Compound; Symmetry; Method; Remark; Result
rhombohedral Mg10Cr4Fe8Ni5; R-3m, rhombohedral; ML-r2SCAN, from the Fermi surface; -; ⟨ω_p⟩ 2.24 eV
ScIn3/InAs (001) interface; -; ML-r2SCAN; -; energy per unit interface area 0.23 J m-2
amorphous Si51Al18B16Ir15 oxynitride with 46% N; -; ML-r2SCAN+rVV10; a learned potential made the glass; E 140 GPa
rhombohedral YBiCr2O6; R3, rhombohedral; ML-HSE06; -; estimated VBM–CBM gap 3.74 eV
cubic ZnS (110)/cubic ZrB12 (100) stack, fit 4; -; ML-r2SCAN+rVV10; this method failed a lab check; work of separation 1.29 J m-2
tetragonal MgZnO2(110) slab; P4/mmm, tetragonal; ML-r2SCAN; -; ionization potential 4.84 eV
IGZO glass (Zn:In:Ga = 58:22:20); -; ML-r2SCAN+rVV10; a learned potential made the glass; density (d) 5.83 g cm⁻³
P4/nmm BiOI(001) on Fm-3m Li2O(111); -; ML-r2SCAN+rVV10; this method failed a lab check; work of separation 0.23 J m-2